Predictions of a model fitted to DFT for materials that may not exist (not first-principles results):

Calculations on triclinic C17H10F4Cs2 [P-1, No. 2] with ML-r²SCAN+rVV10 yield a predicted smallest valence-to-conduction band separation at the same k-point of 3.43 eV.

With ML-HSE06, we obtain for Sr2LaFe3O8 [P4/mmm] a predicted smallest valence-to-conduction band separation at the same k-point of 2.88 eV.

Calculations on rhombohedral Ag3Bi3NpS8 [R-3m, No. 166] with ML-r²SCAN yield a predicted smallest valence-to-conduction band separation at the same k-point of 1.02 eV.

With ML-HSE06, we obtain for monoclinic LiBa3Pu2O9 [Cm, No. 8] a predicted smallest valence-to-conduction band separation at the same k-point of 2.61 eV.

With ML-HSE06+D3, we obtain for orthorhombic Hg2AsI [Pnma, No. 62] a predicted smallest valence-to-conduction band separation at the same k-point of 1.59 eV.

With ML-r²SCAN+U, we obtain for rhombohedral Li3U4O12 [R-3m, No. 166] a predicted smallest valence-to-conduction band separation at the same k-point of 1.38 eV.

With ML-r²SCAN, we obtain for Na4Y6NpCuS12 [R3] a predicted smallest valence-to-conduction band separation at the same k-point of 0.98 eV.

With ML-r²SCAN+rVV10, we obtain for orthorhombic K2Sn2Se3 [Pmmn, No. 59] a predicted smallest valence-to-conduction band separation at the same k-point of 1.38 eV.

With ML-r²SCAN, we obtain for trigonal SrSiTeO6 [P312, No. 149] a predicted smallest valence-to-conduction band separation at the same k-point of 4.55 eV.

With ML-HSE06, we obtain for tetragonal KLiMgSnTe4 [P-42c, No. 112] a predicted smallest valence-to-conduction band separation at the same k-point of 1.61 eV.

With ML-HSE06, we obtain for orthorhombic BaPO3 [C2221, No. 20] a predicted smallest valence-to-conduction band separation at the same k-point of 5.82 eV.

With ML-r²SCAN, we obtain for triclinic Ra2PuO5(OH) [P1, No. 1] a predicted smallest valence-to-conduction band separation at the same k-point of 1.82 eV.